Estimates, from a fitted model

Columns: ML-estimated index of refraction; ML-estimated rigidity modulus [GPa]; ML-estimated highest phonon frequency [cm⁻¹]; ML-estimated Debye temperature [K]
Co0.37Zn0.63Fe2O4, 2.33 62 675 533
AsMgNdO5, 1.81 55 890 454
Lu2GaN3, 2.56 90 669 407
BaCoLi2O8V2, 2.01 38.1 948 419
Cd0.3Ni0.7S, 3.03 28.7 361 284
Ba6Nb2Ag2P2O17, 2.00 40.9 1018 320
RbAsO3, 1.58 14.7 914 256
Cl5LiNaY, 1.64 10.8 319 244
CsNdZrO4, 2.00 52 682 371
Hg2K2O12S3, 1.66 16.0 1238 244
F2O4SiZn3, 1.68 44.5 1007 439
BaSrMgSO6, 1.73 49.9 1066 442
F8PSb, 1.42 7.1 941 190
Cu7F2Ge3O12, 1.99 45.5 870 424
Sr5CrCoSe3O14, 1.86 32.7 858 349
Na2O8S2Sr, 1.55 24.4 1191 397
Cd0.8874Be0.0986Te0.755In0.259, 3.31 14.5 355 153
Li0.09NbAg0.91O3, 2.49 55 817 383
PbSn6Te10, 4.01 13.8 156 150
Cl6H8N2Se, 1.76 5.2 2476 215
ZnHO2, 1.70 23.5 3074 361
Nb0.36Ta0.64BO4, 2.22 154 1083 708
LiLu0.99Ho0.01F4, 1.47 35.7 493 356
Na2Ni2Te3O12, 1.88 48.8 773 413
ErI3N9, 1.91 8.7 1883 159
AlRbTe2, 2.27 9.2 348 144
Na6O30P4S3Zr4, 1.65 36.9 1294 473
H7NiO26V9, 1.98 27.1 2074 408
(NH4)2TeCl4, 1.79 6.4 2667 213
B2CaGe2O8, 1.70 58 1123 563
Zn0.87Fe0.13Al2O4, 1.77 103 778 745
Na6H2AsS5Cl3, 1.77 9.4 1278 242